amorphous Hf53La28Si19 oxynitride with 18% N
functional: ML-r2SCAN with HSE06's shift
remark: a learned potential made the glass; this method failed a lab check
predicted optical band gap (Tauc): 4.21 eV

amorphous Sr49Ba30Al21 oxide
functional: ML-r2SCAN with HSE06's shift
remark: a learned potential made the glass; this method failed a lab check
predicted optical band gap (Tauc): 4.04 eV